In place of calculations or measurements, all entries below give a machine-learned model's estimate of what the named method would yield. Some random noise has been added.

For silicon containing substitutional Al and Ti on a host lattice site as nearest neighbours, the pair binding strength (energy by which the neutral pair lies below its separate neutral constituents) at the ML-estimated HSE06 level of theory is about 0.3 eV.
[ML-estimated HSE06] The capture energy (drop in energy on adding one neutral interstitial to the neutral cluster) for H at an interstitial site trapped by the C3V cluster in Ge (Fd-3m) is about 3.13 eV.
What does ML-estimated HSE06 give for the incremental interstitial binding energy of the defect in silicon made by adding Hf at an interstitial site to the vacancy-centred Te4V cluster (remark: all defects neutral)? 0.4 eV.
Using ML-estimated HSE06, we find that the sequential binding energy (energy with which the preformed neutral cluster holds one further neutral interstitial) for interstitial Au bound to a vacancy decorated with three Bi on adjacent substitutional sites in Si is about 2.64 eV.
The ML-estimated HSE06 cluster binding energy (isolated neutral vacancy and dopants minus the neutral cluster) for a dopant-vacancy complex of composition ZnP2V in Ge (Fd-3m) is 3.82 eV.
What does ML-estimated HSE06 give for the binding energy of the added interstitial of interstitial Cu added to the InV complex in Ge (Fd-3m) (remark: all defects neutral)? 2.9 eV.
Modelling the Zr_Si substitutional defect and N at a site normally held by Ge in adjacent positions in the SiGe, ordered as zinc blende (the real alloy is random) lattice with ML-estimated HSE06, one finds that the neutral complex binding energy is about 2.74 eV.
According to ML-estimated HSE06, the interstitial-to-cluster binding energy for the Ta interstitial trapped by a cluster of three Mg substituted next to a vacancy in germanium (remark: all defects neutral) equals 2.9 eV.
According to ML-estimated HSE06, the defect-pair binding energy (all species neutral, positive for attraction) for Si containing one Au atom in place of a host Si atom and substitutional Co on the Si site as nearest neighbours equals 0.7 eV.
If ML-estimated HSE06 is used for interstitial O bound to a complex of one vacancy and one Ga on adjoining lattice sites in germanium (remark: all defects neutral), the resulting binding energy of the added interstitial is 1.8 eV.
Applied to a single Ti interstitial as a nearest neighbour of one Pt atom in an interstitial position in silicon, ML-estimated HSE06 gives the pair stabilization energy (energy saved by combining two neutral defects into a neutral complex) as 1.34 eV.
With ML-estimated HSE06, the trapping energy (energy released when the neutral cluster binds one more neutral interstitial) for an extra Ru atom between lattice sites attached to a monovacancy with two N substituted in its first shell in silicon is about 2.7 eV.
ML-estimated HSE06 | the defect in Si made by adding an interstitial Ti atom to a vacancy with four Se on neighbouring lattice sites | capture energy (drop in energy on adding one neutral interstitial to the neutral cluster) | 0.3 eV
